ML estimates for real and hypothetical materials (not first-principles results):

formula & space group & case & method & remark & result \\
\hline
Cd2TeS & P-4m2 & S vacancy, in the growth that favours it most & ML-r2SCAN+rVV10 with HSE06 band edges & further charges may be stable & energy of defect formation with the Fermi level at the gap centre 1.22 eV \\
Sr$_{2}$LaAg$_{5}$S$_{6}$ & C2/m & F$_{S}$ defect, at the chemical potential limit most favorable to the defect & ML-r2SCAN with HSE06 band edges & further charges may be stable & energy of defect formation with the Fermi level at the gap centre 1.63 eV \\
ordered Mg$_{0.5}$Cd$_{0.5}$S & I-42d & N$_{S}$ defect & an ML model of the study of a defect (r2SCAN, against HSE06's band edges) & further charges may be stable & formation energy of the defect with the Fermi level at mid-gap, under growth conditions that favour it 2.71 eV \\
TiS$_{2}$ & R-3m & Se$_{S}$ defect, at the chemical potential limit most favorable to the defect & ML-r2SCAN+rVV10 with HSE06 band edges & further charges may be stable & energy of defect formation with the Fermi level at the gap centre 0.28 eV \\
FePaSi$_{2}$O$_{8}$ & I-4m2 & Pa$_{i}$ defect, at the chemical potential limit most favorable to the defect & ML-r2SCAN with HSE06 band edges & further charges may be stable & energy of defect formation with the Fermi level at the gap centre 2.62 eV \\
Cd4SeS3 & R3m & As on Se's site, in the growth that favours it most & ML-r2SCAN+rVV10 with HSE06 band edges & further charges may be stable & energy of defect formation with the Fermi level at the gap centre 0.98 eV \\
NaCuTiS3 & Pnma & Mg on Na's site, in the growth that favours it most & ML-r2SCAN with HSE06 band edges & further charges may be stable & energy of defect formation with the Fermi level at the gap centre 0.66 eV \\
LiZn$_{2}$InTe$_{4}$ & I-42m & In$_{Zn}$ defect, at the chemical potential limit most favorable to the defect & ML-r2SCAN+rVV10 with HSE06 band edges & further charges may be stable & energy of defect formation with the Fermi level at the gap centre 0.15 eV \\
rhombohedral Sb1 Si1 Te3 & R-3, no. 148 & F_Te defect, in the growth that favours it most & ML-r2SCAN+rVV10 with HSE06 band edges & further charges may be stable & energy of defect formation with the Fermi level at the gap centre 1.42 eV \\
CaScNpO6 & P-31c & interstitial H & an ML model of the study of a defect (r2SCAN, against HSE06's band edges) & further charges may be stable & formation energy of the defect with the Fermi level at mid-gap, under growth conditions that favour it -0.11 eV \\
SrSi$_{7}$P$_{10}$ & P1 & Sc$_{Sr}$ defect, at the chemical potential limit most favorable to the defect & ML-r2SCAN with HSE06 band edges & further charges may be stable & energy of defect formation with the Fermi level at the gap centre 1.63 eV \\
Rb2TiTe2Se & C2/c & Ti vacancy, in the growth that favours it most & ML-r2SCAN with HSE06 band edges & further charges may be stable & energy of defect formation with the Fermi level at the gap centre 1.33 eV \\
Mg$_{2}$HgSe$_{3}$ & Cc & La$_{Hg}$ defect, at the chemical potential limit most favorable to the defect & ML-r2SCAN+rVV10 with HSE06 band edges & further charges may be stable & energy of defect formation with the Fermi level at the gap centre 1.23 eV \\
TlGaO$_{3}$ & R-3 & V$_{Tl}$ defect, at the chemical potential limit most favorable to the defect & ML-r2SCAN with HSE06 band edges & further charges may be stable & energy of defect formation with the Fermi level at the gap centre 4.05 eV \\
Tb4GeTe7 & Cmcm & Te vacancy, in the growth that favours it most & ML-r2SCAN+rVV10 with HSE06 band edges & further charges may be stable & energy of defect formation with the Fermi level at the gap centre 2.08 eV \\
ZrTcO$_{4}$ & P1 & Zr$_{i}$ defect, at the chemical potential limit most favorable to the defect & ML-r2SCAN with HSE06 band edges & further charges may be stable & energy of defect formation with the Fermi level at the gap centre 4.14 eV \\
BaSe$_{3}$ & P-42$_{1}$m & Cu$_{Se}$ defect, at the chemical potential limit most favorable to the defect & ML-r2SCAN+rVV10 with HSE06 band edges & further charges may be stable & energy of defect formation with the Fermi level at the gap centre 1.21 eV \\
ordered MgSe$_{0.6}$S$_{0.4}$ & Cmc2$_{1}$ & N$_{S}$ defect, at the chemical potential limit most favorable to the defect & ML-r2SCAN+rVV10 with HSE06 band edges & further charges may be stable & energy of defect formation with the Fermi level at the gap centre 1.30 eV \\
Mg3SbN & Pm-3m & interstitial Na & an ML model of the study of a defect (r2SCAN+rVV10, against HSE06's band edges) & further charges may be stable & formation energy of the defect with the Fermi level at mid-gap, under growth conditions that favour it 2.83 eV \\
Sr$_{4}$PbO$_{5}$ & C2/m & P$_{O}$ defect, at the chemical potential limit most favorable to the defect & ML-r2SCAN with HSE06 band edges & further charges may be stable & energy of defect formation with the Fermi level at the gap centre 5.57 eV \\
antifluorite Ca$_{2}$Si & - & Ca$_{i}$ defect, at the chemical potential limit most favorable to the defect & ML-r2SCAN with HSE06 band edges & further charges may be stable & energy of defect formation with the Fermi level at the gap centre 0.60 eV \\
Ag$_{2}$SnTeSe$_{2}$ & Cmc2$_{1}$ & Sb$_{Sn}$ defect, at the chemical potential limit most favorable to the defect & ML-r2SCAN+rVV10 with HSE06 band edges & further charges may be stable & energy of defect formation with the Fermi level at the gap centre 0.56 eV \\
Mg$_{2}$Cd$_{2}$Te$_{3}$Se & C2 & Bi$_{Te}$ defect, at the chemical potential limit most favorable to the defect & ML-r2SCAN+rVV10 with HSE06 band edges & further charges may be stable & energy of defect formation with the Fermi level at the gap centre 1.42 eV \\
ordered Mg$_{0.5}$Zn$_{0.5}$Te & I-42d & Al$_{Zn}$ defect, at the chemical potential limit most favorable to the defect & ML-r2SCAN+rVV10 with HSE06 band edges & further charges may be stable & energy of defect formation with the Fermi level at the gap centre 0.15 eV \\